# Neural-network predictions for known or invented materials

Y2CuAl intermetallic (space group P4/mmm) | ML-DFT (r2SCAN) | T_vis of a 10 nm film 24.9 %
Ag3Pt2 (space group R-3m) | ML-DFT (r2SCAN) | T_vis of a 10 nm film 32.1 %
LaThSn3 (space group P-1) | ML-DFT (r2SCAN) | T_vis of a 10 nm film 20.7 %
TaPt6Cu5 intermetallic (space group Cmmm) | ML-DFT (r2SCAN) | T_vis of a 10 nm film 17.3 %
SiAl2 (space group Fddd) | ML-DFT (r2SCAN) | T_vis of a 10 nm film 7.68 %
titanium nickel germanide (TiNi6Ge4) (space group P-6m2) | ML-DFT (r2SCAN) | T_vis of a 10 nm film 25.0 %
ThCaSi4 (space group P-3m1) | ML-DFT (r2SCAN) | T_vis of a 10 nm film 26.2 %
scandium rhodium antimonide (Sc2RhSb) (space group Fm-3m) | ML-DFT (r2SCAN) | T_vis of a 10 nm film 33.4 %
ScNi4Bi intermetallic (space group F-43m) | ML-DFT (r2SCAN) | T_vis of a 10 nm film 16.7 %
BaPdAuIn intermetallic (space group Pmm2) | ML-DFT (r2SCAN) | T_vis of a 10 nm film 45.4 %
hafnium niobium cobalt boride (HfNb2Co5B2) (space group Cmmm) | ML-DFT (r2SCAN) | T_vis of a 10 nm film 17.3 %
yttrium iron oxide (Y2Fe2O) (space group F-43m) | ML-DFT (r2SCAN) | T_vis of a 10 nm film 28.3 %
cobalt aluminum antimonide (Co4AlSb8) (space group F-43m) | ML-DFT (r2SCAN) | T_vis of a 10 nm film 21.0 %
ScHfY2N (space group P4/mmm) | ML-DFT (r2SCAN) | T_vis of a 10 nm film 33.1 %
Co2N (space group C2/m) | ML-DFT (r2SCAN) | T_vis of a 10 nm film 17.2 %
ScGa7 intermetallic (space group Fm-3m) | ML-DFT (r2SCAN) | T_vis of a 10 nm film 11.0 %
YTiNb intermetallic (space group P4/nmm) | ML-DFT (r2SCAN) | T_vis of a 10 nm film 24.9 %
Ba5Pd2Ag (space group I4/mcm) | ML-DFT (r2SCAN) | T_vis of a 10 nm film 45.3 %
Ti7MnIn8Ni7Pd14 (space group Fddd) | ML-DFT (r2SCAN) | T_vis of a 10 nm film 20.5 %
calcium palladium silicide (Ca2Pd6Si3) (space group P-62m) | ML-DFT (r2SCAN) | T_vis of a 10 nm film 26.7 %
Sc3AuSi3 (space group C2/m) | ML-DFT (r2SCAN) | T_vis of a 10 nm film 26.1 %
RaIrO3 (space group P63/mmc) | ML-DFT (r2SCAN) | T_vis of a 10 nm film 94 %
CaPt6U4 (space group P-3m1) | ML-DFT (r2SCAN) | T_vis of a 10 nm film 27.0 %
SrAuLa2In4 (space group R-3m) | ML-DFT (r2SCAN) | T_vis of a 10 nm film 22.6 %
cerium copper phosphide (CeCuP) (space group P213) | ML-DFT (r2SCAN) | T_vis of a 10 nm film 30.4 %
NaTcTe2F (space group P4/nmm) | ML-r2SCAN+rVV10 | T_vis of a 10 nm film 41.7 %
Zr4Rh5Ga intermetallic (space group Pmmm) | ML-DFT (r2SCAN) | T_vis of a 10 nm film 30.3 %
Mo5ZnSn3 intermetallic (space group P63/mcm) | ML-DFT (r2SCAN) | T_vis of a 10 nm film 25.3 %
Y2AgGa8 intermetallic (space group P4/mmm) | ML-DFT (r2SCAN) | T_vis of a 10 nm film 14.5 %
Al4V2Ni2SnSb (space group P4/mbm) | ML-DFT (r2SCAN) | T_vis of a 10 nm film 18.6 %
Ba8Sr2Ca3Si6Au5 (space group Fddd) | ML-r2SCAN+rVV10 | T_vis of a 10 nm film 36.7 %
thallium neodymium telluride (TlNd3Te2) (space group Pnma) | ML-DFT (r2SCAN) | T_vis of a 10 nm film 44.7 %